# Properties predicted by machine learning for possibly hypothetical materials (not calculations)

## monolayer Bi2Te3 on ZrSiS
ML-r2SCAN+rVV10 results
unrelaxed work of separation W$_{sep}$: 0.31 J/m^2

## Re(0001)/single-layer ZrS$_{3}$ junction
ML-r2SCAN+rVV10 results
unrelaxed work of separation W$_{sep}$: 3.40 J/m^2

## Ti$_{2}$CCl$_{2}$/single-layer BiOBr junction
ML-r2SCAN+rVV10 results
unrelaxed work of separation W$_{sep}$: 0.23 J/m^2

## AuAl$_{2}$(111)/single-layer antimonene junction
ML-r2SCAN+rVV10 results
unrelaxed work of separation W$_{sep}$: 0.87 J/m^2

## ZrSiSe/single-layer ZrS$_{3}$ junction
ML-r2SCAN+rVV10 results
unrelaxed work of separation W$_{sep}$: 0.30 J/m^2

## monolayer GaTe on Pd(111)
ML-r2SCAN+rVV10 results
unrelaxed work of separation W$_{sep}$: 1.44 J/m^2

## monolayer MoSi2N4 on Td-MoTe2
ML-r2SCAN+rVV10 results
unrelaxed work of separation W$_{sep}$: 0.27 J/m^2

## graphite/single-layer BiOCl junction
ML-r2SCAN+rVV10 results
unrelaxed work of separation W$_{sep}$: 0.25 J/m^2

## Co(0001)/single-layer ZrS$_{3}$ junction
ML-r2SCAN+rVV10 results
unrelaxed work of separation W$_{sep}$: 2.44 J/m^2

## Ru(0001)/single-layer PdSe$_{2}$ junction
ML-r2SCAN+rVV10 results
unrelaxed work of separation W$_{sep}$: 3.44 J/m^2

## Ru(0001)/single-layer HfS$_{2}$ junction
ML-r2SCAN+rVV10 results
unrelaxed work of separation W$_{sep}$: 1.62 J/m^2

## CoSi$_{2}$(111)/single-layer SnS$_{2}$ junction
ML-r2SCAN+rVV10 results
unrelaxed work of separation W$_{sep}$: 0.90 J/m^2

## 1T-TaSe$_{2}$/single-layer TiS$_{3}$ junction
ML-r2SCAN+rVV10 results
unrelaxed work of separation W$_{sep}$: 0.30 J/m^2

## monolayer arsenene on Co(10-10)
ML-r2SCAN+rVV10 results
unrelaxed work of separation W$_{sep}$: 2.03 J/m^2

## monolayer arsenene on NiSi2(111)
ML-r2SCAN+rVV10 results
unrelaxed work of separation W$_{sep}$: 0.73 J/m^2

## monolayer MoSSe (S side down) on RuAl(110)
ML-r2SCAN+rVV10 results
unrelaxed work of separation W$_{sep}$: 1.64 J/m^2